Rough figures, taken from calculations and perturbed at random.

The transition level ε(0/−1) measured from the VBM for F vacancy in CaF2 (Fm-3m), according to approximate DFT (r2SCAN), is 7.36 eV.
Within the approximate hybrid DFT (HSE06) approximation, the transition level ε(+5/+3) measured from the VBM for a pair made of an oxygen interstitial and substitutional chlorine on the oxygen site in monoclinic ZrO₂ (remark: Cl_O–O_i(+5) has rearranged away from the named sites; the host may rearrange around Cl_O–O_i(+5); Cl_O–O_i(+5) may not be converged; Cl_O–O_i(+3) has rearranged away from the named sites) takes the value 0.13 eV.
Estimated work of adhesion W_adh for rigid separation for monolayer WSe2 on Mo(111) (approximate r2SCAN+rVV10): about 1.6 J m⁻².
Approximate hybrid DFT (HSE06) | a pair made of substitutional strontium on the hafnium site and substitutional lanthanum on the zirconium site in monoclinic HfZrO₄ (Pc, ordered alloy phase) | transition level ε(0/−1) measured from the VBM | about 0.67 eV
The approximate DFT (r2SCAN) prediction for the highest transition state energy for dopant hopping of vacancy-assisted diffusion of substitutional gallium on nickel sites in Ni is 0.88 eV.
In approximate hybrid DFT (HSE06), the binding energy for neutral defects (> 0 is attractive) associated with a pair made of substitutional zirconium on the indium site and substitutional fluorine on the oxygen site in cubic In₂O₃ is about -0.66 eV.
